{"formula": "RbCu2S2", "sg": "I4/mmm", "xc": "ML-r2SCAN", "Re(ε) at 633 nm": 4.2}
{"formula": "Si4Zn3As", "sg": "P4/mmm", "xc": "ML-r2SCAN", "Re(ε) at 633 nm": 7.5}
{"formula": "Sc3Rh4In", "sg": "R-3m", "xc": "ML-r2SCAN", "Re(ε) at 633 nm": -3.8}
{"formula": "DyPd2Zr", "sg": "Pnma", "xc": "ML-r2SCAN", "Re(ε) at 633 nm": -1.7}
{"formula": "La4Ni4Mo4C3N", "sg": "I-4", "xc": "ML-r2SCAN", "Re(ε) at 633 nm": 2.0}
{"formula": "Ti3TeO", "sg": "I4/mcm", "xc": "ML-r2SCAN", "Re(ε) at 633 nm": 1.4}
{"formula": "ZrRh5Al4", "sg": "P4/mmm", "xc": "ML-r2SCAN", "Re(ε) at 633 nm": -1.0}
{"formula": "IOS", "sg": "P4/nmm", "xc": "ML-r2SCAN", "Re(ε) at 633 nm": -2.3}
{"formula": "NbMn3Ga3", "sg": "R-3m", "xc": "ML-r2SCAN", "Re(ε) at 633 nm": 2.6}
{"formula": "VFe2", "sg": "I4/mmm", "xc": "ML-r2SCAN", "Re(ε) at 633 nm": 5.8}
{"formula": "Ba3Sr3Ga6Ag2Sn", "sg": "P-6m2", "xc": "ML-r2SCAN", "Re(ε) at 633 nm": -0.3}
{"formula": "Zr3Mg3C", "sg": "Fd-3m", "xc": "ML-r2SCAN", "Re(ε) at 633 nm": -3.9}
{"formula": "YSc2GaC", "sg": "P4/mmm", "xc": "ML-r2SCAN", "Re(ε) at 633 nm": 12.4}
{"formula": "Ra4Ca2ZnCu2Ag3Bi12", "sg": "Pbam", "xc": "ML-r2SCAN+rVV10", "Re(ε) at 633 nm": 2.4}
{"formula": "Ca2Hf4Cu4NiRh3", "sg": "I4mm", "xc": "ML-r2SCAN", "Re(ε) at 633 nm": 0.3}
{"formula": "Ho6Sc4In2Sn6N3", "sg": "C2/m", "xc": "ML-r2SCAN", "Re(ε) at 633 nm": 4.4}
{"formula": "Ca2RuIn", "sg": "P222_1", "xc": "ML-r2SCAN", "Re(ε) at 633 nm": -2.6}
{"formula": "NbHfBi4", "sg": "P6/mmm", "xc": "ML-r2SCAN", "Re(ε) at 633 nm": 3.9}
{"formula": "Ca2Sn2As3", "sg": "C2/m", "xc": "ML-r2SCAN+rVV10", "Re(ε) at 633 nm": 12.6}
{"formula": "Ca2Os3Si5", "sg": "C2", "xc": "ML-r2SCAN", "Re(ε) at 633 nm": 7.1}
{"formula": "Mg4CrP6Ru2Rh9", "sg": "Cmcm", "xc": "ML-r2SCAN", "Re(ε) at 633 nm": 2.2}
{"formula": "La2Ag3InSn4", "sg": "P-4m2", "xc": "ML-r2SCAN", "Re(ε) at 633 nm": 1.1}
{"formula": "ScCo6P4", "sg": "P-6", "xc": "ML-r2SCAN", "Re(ε) at 633 nm": 8.2}
{"formula": "tetragonal trirutile CrTa2O6", "xc": "ML-r2SCAN+U", "Re(ε) at 633 nm": 4.3}